However they are worded, all statements below give machine-learned estimates of the named method's results, not calculations or measurements. Some random noise has been added.

Our surrogate r2SCAN estimate of the segregation energy for an extra C atom between lattice sites at the interface of Y2Au (relaxed from COD 2018284) on Si(100) (remark: an idealized interface) is -2.6 eV.
For a-HfSiO4 on Si(100) with In on the Si sublattice at the interface (remark: an idealized interface; a learned potential made the glass), surrogate r2SCAN gives the bulk-to-interface segregation energy as 0.07 eV.
Estimated binding energy (positive means attraction) for neutral defects for the Ga-Ru pair (Ga_Si–Ruᵢ) in zinc-blende Si₀.₅Ge₀.₅ (F4̄3m, No. 216, ordered alloy) (surrogate HSE06): 1.2 eV.
Entry for Ge at a site normally held by Si sitting between the V3Si film and the Si(110) surface (remark: an idealized interface): surrogate r2SCAN interfacial segregation energy = -0.02 eV.
For Cu(001) deposited over 6.8 atoms of B per square nanometre on Sb2O3(100) (valentinite structure) (remark: not checked against measurements), surrogate r2SCAN gives the interfacial work of separation as 0.6 J/m^2.
